Within ML-r2SCAN+rVV10, Ti4CrSb2 (I4/mcm) is found to have a heat of formation of -0.41 eV per atom.
Mg_Al in monoclinic TlAlGeS₃ (P2₁/m) was studied in ML-r2SCAN with HSE06 band edges (remark: further charges may be stable), where its trap level Et − Ev (0/-1) equals 0.01 eV.
monoclinic MnNbSe₄ (P2₁) was studied in ML-r2SCAN+rVV10, where its Drude plasma energy ħΩ_p equals 1.50 eV.
Within ML-RPBE, the (130) surface of Hf3GaN (Cmcm) is found to have a *CO adsorption energy ΔE from RPBE of -2.27 eV.
Within ML-r2SCAN meta-GGA, Y2MnSn2 (C2/m) is found to have a bulk modulus B of 70 GPa.
Within ML-r2SCAN meta-GGA, TmSc4Zn5 (P4/mmm) is found to have a Drude plasma energy ħΩ_p of 3.87 eV.
Within ML-r2SCAN meta-GGA, orthorhombic KLi₃CrRh₃S₈ (C222) is found to have a heat of formation of -1.00 eV per atom.
Within ML-r2SCAN meta-GGA, orthorhombic Gd₃FeO₆ (Cmc2₁) (remark: without LO-TO splitting) is found to have a top zone-centre optical mode of 647 cm⁻¹.
the Sn (101)–ML GaTe interface was studied in ML-r2SCAN+rVV10, where its unrelaxed interfacial cleavage energy equals 0.30 J m⁻².
The (001) surface of SrICl (Pnma) was studied in ML-r2SCAN+rVV10, where its surface energy equals 0.34 J m⁻².
orthorhombic Nd₃LuSc₂In₂O₁₂ (Imm2) was studied in ML-HSE06 hybrid DFT (remark: 4f levels left out), where its estimated energy gap equals 4.88 eV.
Within ML-r2SCAN meta-GGA, the (001) tetragonal InCo₂Si₂ surface (I4/mmm) is found to have a F adsorption energy (r2SCAN) of -1.04 eV.
Within ML-r2SCAN meta-GGA, the (201) orthorhombic Cu₂CdIn₂S₅ surface (C222) is found to have an ionization potential (IP) of 5.17 eV.
Within ML-r2SCAN meta-GGA, the (112̄0) rhombohedral CdGaSbS surface (R3m) is found to have an ionization potential (IP) of 5.16 eV.
the (111) tetragonal NaPt₃Be₂ surface (P4/mmm) was studied in ML-r2SCAN meta-GGA, where its surface energy equals 1.52 J m⁻².
Within ML-DD-RSH-CAM, Sn_Bi in orthorhombic BiInSn₂Se₅ (Cmc2₁) (remark: further charges may be stable) is found to have a trap level Et − Ev (0/-1) of 0.30 eV.
Within ML-r2SCAN, quasi-harmonic to first order, tetragonal Mg₅Rh₄Cu (P4/mmm) is found to have a direction-averaged linear expansion coefficient αL(300 K) computed with the r2SCAN functional of 12.5 ×10⁻⁶ K⁻¹.
Cu (110) [Fm3̄m] deposited on CaSiN₂ (011̄2) [R3̄m] was studied in ML-r2SCAN+rVV10 with HSE06 band edges (remark: this method failed a lab check), where its n-type Schottky barrier equals 2.14 eV.
Within ML-r2SCAN meta-GGA, monoclinic LaInSiO₅ (C2/c) is found to have a heat of formation of -2.93 eV per atom.
monoclinic CuBaMgGaN₃ (C2/m) was studied in ML-DD-r2SCANH with spin-orbit coupling, where its estimated energy gap equals 1.45 eV.
Within ML-HSE06 hybrid DFT, the (201̄) monoclinic RbMn₃AlO₈ surface (Cm) (from the bulk band edges) is found to have an ionization potential (IP) of 5.97 eV.
Within ML-r2SCAN meta-GGA, trigonal RbUWS₆ (P312) is found to have a hole effective mass of 2.89 m0.
Within ML-r2SCAN meta-GGA, orthorhombic Ni₅GeSb (Cmcm) is found to have an estimated energy gap of 0.00 eV.
Mg2Ni3Rh (R-3m) was studied in ML-r2SCAN meta-GGA, where its bulk modulus B equals 142 GPa.